Output of a DFT surrogate (not calculations):

When Zr₅P₄S [I4/mmm] is calculated with ML-r2SCAN+rVV10, the B_0 is 142 GPa.
When Zr₃Mn₁₀InGe₂P [P3m1] is calculated with ML-r²SCAN, the B_0 is 82 GPa.
When RaIn₄Se₇ [Pmn2₁] is calculated with ML-r2SCAN+rVV10, the B_0 is 22.9 GPa.
We ran ML-r2SCAN+rVV10 on Ag₃LaSe₃ [R3c] and found that its B_0 is 57 GPa.
We ran ML-r²SCAN on AgScO₂ [I-42d] and found that its B_0 is 93 GPa.
When NaCdAu₃(CN)₆ [P2] is calculated with ML-r²SCAN, the B_0 is 24.2 GPa.
When La₃Al₂Se₇ [I4/mmm] is calculated with ML-r²SCAN, the B_0 is 71 GPa.
We ran ML-r²SCAN on MgBePH [P3m1] and found that its B_0 is 75 GPa.
When HfSi(CaO₃)₂ [R-3] is calculated with ML-r²SCAN, the B_0 is 191 GPa.
We ran ML-r²SCAN on V₅Al [P-3m1] and found that its B_0 is 136 GPa.
When Th₆PdO₄ [P3m1] is calculated with ML-r²SCAN, the B_0 is 121 GPa.
We ran ML-r²SCAN on Nb₄C₃ [R3m] and found that its B_0 is 260 GPa.